Q: What does ML-r2SCAN+U give for Ca4TiZn3CrO11 [P63/m] (remark: without LO-TO splitting)?
A: The highest phonon wavenumber at q = 0 (without LO–TO splitting) is 759 cm-1.

Q: What does ML-r2SCAN give for Li2SO4·F2O [P21, No. 4] (remark: without LO-TO splitting)?
A: The highest phonon wavenumber at q = 0 (without LO–TO splitting) is 1290 cm-1.

Q: What does ML-HSEsol give for BiAlTe3 [Cc, No. 9] (remark: without LO-TO splitting)?
A: The highest phonon wavenumber at q = 0 (without LO–TO splitting) is 355 cm-1.

Q: What does ML-r2SCAN give for Li3IrO4 [C2/m, No. 12] (remark: without LO-TO splitting)?
A: The highest phonon wavenumber at q = 0 (without LO–TO splitting) is 706 cm-1.

Task: estimate the ML-r2SCAN result for KNaWO3·3H2O [P31c, No. 159] (remark: without LO-TO splitting).
Answer: highest phonon wavenumber at q = 0 (without LO–TO splitting) 3549 cm-1

Q: What does ML-r2SCAN give for Cr3Ni2Ru2Au6 [Pmmn, No. 59] (remark: without LO-TO splitting)?
A: The highest phonon wavenumber at q = 0 (without LO–TO splitting) is 247 cm-1.

Task: estimate the ML-r2SCAN result for K3LiGeO4 [Pc, No. 7] (remark: without LO-TO splitting).
Answer: highest phonon wavenumber at q = 0 (without LO–TO splitting) 766 cm-1

Task: estimate the ML-r2SCAN+rVV10 result for Hg2CrS3 [Pnma, No. 62] (remark: without LO-TO splitting).
Answer: highest phonon wavenumber at q = 0 (without LO–TO splitting) 383 cm-1

Q: What does ML-r2SCAN give for Rb2LiRhH6 [P-3m1, No. 164] (remark: without LO-TO splitting)?
A: The highest phonon wavenumber at q = 0 (without LO–TO splitting) is 1858 cm-1.

Task: estimate the ML-r2SCAN+rVV10 result for BaPdF4 [I4/mcm, No. 140] (remark: without LO-TO splitting).
Answer: highest phonon wavenumber at q = 0 (without LO–TO splitting) 524 cm-1

Task: estimate the ML-r2SCAN result for CaBeSi2O6 [C2/c, No. 15] (remark: without LO-TO splitting).
Answer: highest phonon wavenumber at q = 0 (without LO–TO splitting) 1101 cm-1

Task: estimate the ML-r2SCAN result for ordered Ba0.5Ca0.5SnO3 [P4/mmm, No. 123] (remark: without LO-TO splitting).
Answer: highest phonon wavenumber at q = 0 (without LO–TO splitting) 764 cm-1

Task: estimate the ML-r2SCAN result for YCuSi [P-6m2, No. 187] (remark: without LO-TO splitting).
Answer: highest phonon wavenumber at q = 0 (without LO–TO splitting) 328 cm-1

Task: estimate the ML-r2SCAN result for Sr2PbBi2Si3O12 [P21/m, No. 11] (remark: without LO-TO splitting).
Answer: highest phonon wavenumber at q = 0 (without LO–TO splitting) 1035 cm-1

Q: What does ML-r2SCAN give for RbLuZnF6 [P21/m, No. 11] (remark: without LO-TO splitting)?
A: The highest phonon wavenumber at q = 0 (without LO–TO splitting) is 516 cm-1.

Task: estimate the ML-r2SCAN result for Li6Ca2Zn3Sn5S6O12 [P-1] (remark: without LO-TO splitting).
Answer: highest phonon wavenumber at q = 0 (without LO–TO splitting) 723 cm-1

Q: What does ML-PBEsol+U give for CuMnO3 [R-3] (remark: without LO-TO splitting)?
A: The highest phonon wavenumber at q = 0 (without LO–TO splitting) is 639 cm-1.

Task: estimate the ML-r2SCAN+rVV10 result for RbCd2GaTe4 [Cm] (remark: without LO-TO splitting).
Answer: highest phonon wavenumber at q = 0 (without LO–TO splitting) 217 cm-1

Task: estimate the ML-r2SCAN result for Zn3Fe2SiS8 [P21] (remark: without LO-TO splitting).
Answer: highest phonon wavenumber at q = 0 (without LO–TO splitting) 511 cm-1

Q: What does ML-r2SCAN+rVV10 give for Ag2ZnSiO4 [Pc, No. 7] (remark: without LO-TO splitting)?
A: The highest phonon wavenumber at q = 0 (without LO–TO splitting) is 910 cm-1.

Q: What does ML-r2SCAN give for CaBaB [Pm, No. 6] (remark: without LO-TO splitting)?
A: The highest phonon wavenumber at q = 0 (without LO–TO splitting) is 841 cm-1.

Task: estimate the ML-r2SCAN result for Ce2HSe2F [P-6m2, No. 187] (remark: without LO-TO splitting).
Answer: highest phonon wavenumber at q = 0 (without LO–TO splitting) 932 cm-1

Task: estimate the ML-r2SCAN+rVV10 result for Cu3TaS4 [P-43m, No. 215] (remark: without LO-TO splitting).
Answer: highest phonon wavenumber at q = 0 (without LO–TO splitting) 425 cm-1

Task: estimate the ML-r2SCAN+rVV10 result for ordered In0.25Al0.75Te [P63mc, No. 186] (remark: without LO-TO splitting).
Answer: highest phonon wavenumber at q = 0 (without LO–TO splitting) 422 cm-1